Estimates, from a fitted model

# ML-estimated elastic constant C44 [GPa]; ML-estimated ΔH_f [eV/atom]; ML-estimated average atomic volume [Å³]
Sr₀.₈Mn₀.₂N₂O₆: 16, -1.06, 12.81
GaMg₂NbN₄: 75, -1.04, 12.48
KCl₀.₈₃I₀.₁₇: 5.7, -2.16, 33.7
PdW₂O₈: 51, -1.68, 13.36
Al₀.₈Co₁.₈₉₆Ir₄.₄₂₄W₀.₈₈ (Pm-3m): 210, -0.32, 13.46
Ge3P4 (P63/m): 31, -0.08, 21.1
Mg₂Zr (Fd-3m): 35, -0.08, 22.5
GaTe12: 14, -0.07, 33.6
Ca₀.₅₆Eu₀.₄₄O: 59, -3.25, 15.34
Cd₉AlCa₃F₂₇: 25, -2.97, 13.05
Fe0.76Mn0.24 (Fm-3m): 140, 0.01, 11.94
Fe0.92Ni0.08: 110, 0.00, 11.89
Ga₂SiMo₅: 120, -0.27, 14.75
AuPt: 53, 0.03, 15.83
Mn₀.₉₈Mg₀.₀₁Ca₀.₀₀₉₇Co₀.₀₀₀₃CO₃: 44, -1.86, 10.33
Mn0.38Ni3.62: 130, -0.08, 11.18